{"compound": "Hf2Sn2SbTe", "space_group": "P4/nmm, No. 129", "method": "ML-r²SCAN+rVV10", "electronic DOS g(E_F) [per eV per atom]": 0.276}
{"compound": "AlY3Sc4O12", "space_group": "Pm", "method": "ML-r²SCAN", "hole-polaron mass m_pol [m_e]": 5.2}
{"compound": "NbTi2C2", "space_group": "P-3m1, No. 164", "method": "ML-r²SCAN", "theoretical density [g/cm3]": 5.67}
{"compound": "ScSbO4", "space_group": "I41md, No. 109", "method": "ML-r²SCAN", "absolute infrared intensity of the most intense band [km/mol]": 1560}
{"compound": "Ra2VZnPo2MoPt", "space_group": "F-43m, No. 216", "method": "ML-HSE", "n": 3.54}
{"compound": "SSnO4", "space_group": "C2/m, No. 12", "system": "at 300 K", "method": "ML-r²SCAN+U", "lattice component of thermal diffusivity [mm²/s]": 0.58}
{"compound": "NbNiS5", "space_group": "Cmcm", "method": "ML-r²SCAN+rVV10", "energy of the lowest-lying plasmon [eV]": 14.8}
{"compound": "NbPtAl", "space_group": "I4mm", "method": "ML-r²SCAN", "λ × ρ_0 [×10⁻¹⁶ Ω m²]": 16.2}
{"compound": "Si2TiSn", "space_group": "I4/mmm, No. 139", "method": "ML-r²SCAN", "E_coh [eV atom⁻¹]": 4.39}
{"compound": "Ba6U2Cu4WO12", "space_group": "P31m, No. 157", "method": "ML-r²SCAN", "abs((N_↑ − N_↓)/(N_↑ + N_↓)) at E_F [%]": 34.9}
{"compound": "Sr2Si(100) surface", "space_group": "Pnma, No. 62", "system": "from the bulk band edges", "method": "ML-r²SCAN", "electron affinity (EA) [eV]": 1.55}
{"compound": "BaCaMgSbP", "space_group": "Cmc21", "system": "(130) surface", "method": "ML-r²SCAN+rVV10", "tensile surface stress τ averaged over in-plane directions [N/m]": 0.39}
{"compound": "Th4Os7Co6", "space_group": "Im-3m, No. 229", "method": "ML-r²SCAN", "lowest energy among non-FM spin configurations, referenced to FM [meV per magnetic atom]": 0}
{"compound": "HfV5Ir4", "space_group": "P4/mmm", "method": "ML-r²SCAN", "resistivity × MFP along the best axis [×10⁻¹⁶ Ω m²]": 8.5}
{"compound": "Zr2TiAuC", "space_group": "Cmc21, No. 36", "method": "ML-r²SCAN", "E_coh with spin-orbit coupling [eV atom⁻¹]": 6.16}
{"compound": "Ga3PTe3", "space_group": "Pc, No. 7", "method": "ML-r²SCAN", "maximum d_33 over all directions [pC/N]": 3.7}